Estimates, from a fitted model

For each compound: ML-estimated volume per atom [Å³]; ML-estimated elastic modulus [gigapascals]
RbBaSO4F: 16.7 48
Yb2ZrSnGe2: 22 120
KMnHAsO5: 12.9 67
CsAsH2F10: 14.9 12
SrGd2Fe2O7: 12.5 190
SrH2Cl2O7: 12.9 35
PdIn2: 21 80
Fe7Te: 13.3 140
C2H6Co: 8.0 38
ZnH6N2F2: 9.0 36
Co2Al0.1C0.9: 9.6 230
InPd2: 16.1 120
Hf9Te11: 25 110
In4CBr6O: 30 22
BeAs2: 19.0 120
Ca3BePd2: 23 59
LiVCdH2O5: 11.2 60
Tb2.95Gd0.05Co29Si4B10: 10.7 250
CrCuCCl4O: 22 24
Ni4ClO6F: 11.5 110
TlDySe2 (No. 166): 29 60
Nd2Pt5Au4: 18.5 150
BaHo6Ge7O24 (P21/m): 14.0 130
Pr2Rh5F21: 13.2 66
K4Be3Cu2ReF18: 14.2 36
Yb2Ge2S7: 23 60
H14Cu2C5P2I4 (No. 19): 15.2 15
Mn9Rh31 (P4/m): 13.8 300
Ta2SmBi3O11: 14.1 140
Cs3Na2GaMo4O16: 17.9 43
KBi2Se3Cl: 30 34
H10AuC6Cl0.92O0.08: 10.5 12